Estimates, from a fitted model

Example 2.3. Ta2Mn has an ML-estimated hardness of 1168 HV.